LiMg6NiO8 (space group I4/mmm, No. 139) was studied in ML-r2SCAN+U, where its hole eff. mass equals 1.99 m0.

Within ML-HSE06 hybrid DFT, ScMnGe (space group P4/nmm) is found to have a predicted bandgap of 0.00 eV.

Within ML-r2SCAN+rVV10, neutral V_S in K3Bi2NpS6 (space group C2/m, No. 12) (under sulfur-rich conditions) is found to have an E_form of 3.15 eV.

amorphous Ge32Sb20Se24Te24 was studied in ML-r2SCAN+rVV10 (remark: a learned potential made the glass), where its density (d) equals 5.36 g/cm3.